Surrogate-model predictions for known or invented materials

crystal, symmetry, method, "bandgap (r2SCAN, SOC not included) [eV]"
Li6B5H9O15, Pna21, ML-r2SCAN meta-GGA, 5.97